Surrogate-model predictions

estimated HSE06 predicts that the Mg_Si-O_i pair in α-quartz SiO2 (remark: shallow levels aren't counted) has a -1/-2 level below the conduction band minimum of 3.38 eV.
surrogate HSE06 predicts that a V_Ga vacancy paired with a Be_i interstitial in wurtzite GaN (P63mc) (remark: shallow levels aren't counted) has a +2/+1 level below the conduction band minimum of 3.18 eV.
ML-HSE06 gives the nearest-neighbour configuration of F occupying one S site and the Se_S substitutional defect in bulk 2H-MoS2 (remark: shallow levels aren't counted) a CBM-referenced depth of ε(+1/0) of 0.9 eV.
ML-HSE06 predicts that a nearest-neighbor pair of an extra, interstitial Ni atom and substitutional Na on the In sublattice in zinc-blende InP (remark: shallow levels aren't counted) has a -1/-2 thermodynamic level below the CBM of 0.26 eV.